{"compound": "YH3F6", "space_group": "R3m", "method": "ML-r²SCAN", "mh* (ab plane) [m₀]": 8}
{"compound": "RaBa3Sb2O9", "space_group": "P-3m1", "method": "ML-r²SCAN", "mh* (ab plane) [m₀]": 2.2}